Compound  Method  Remark  Formation energy [eV per atom]
amorphous Ga93Sr7 oxynitride with 36% N  ML-r2SCAN  a learned potential made the glass  -1.71
amorphous Ga–La–O (29.2 at.% Ga, 10.8 at.% La and 60 at.% O)  ML-r2SCAN  a learned potential made the glass  -2.63
amorphous As73Y27 oxide  ML-r2SCAN  a learned potential made the glass  -2.33
amorphous GeSiTe (atomic ratio Ge:Si:Te = 7:18:75)  ML-r2SCAN+D3  a learned potential made the glass  0.05
amorphous Te–Ti–O–N (32 at.% Te, 2.4 at.% Ti, 59 at.% O and 6.6 at.% N)  ML-r2SCAN  a learned potential made the glass  -1.42
amorphous Te27S73  ML-r2SCAN+D3  a learned potential made the glass  0.08
amorphous GaSbSe (atomic ratio Ga:Sb:Se = 47:31:22)  ML-r2SCAN+D3  a learned potential made the glass  -0.25
amorphous AsTeSe (atomic ratio As:Te:Se = 55:38:7)  ML-r2SCAN+D3  a learned potential made the glass  0.11
amorphous Al66Si20Sr14 oxide  ML-r2SCAN  a learned potential made the glass  -3.14
amorphous Ge11Si12Se77  ML-r2SCAN+D3  a learned potential made the glass  -0.18
amorphous Sr45Si41Fe8Sc6 oxynitride with 30% N  ML-r2SCAN  a learned potential made the glass  -2.54
amorphous Al52Y38Si10 oxide  ML-r2SCAN  a learned potential made the glass  -3.38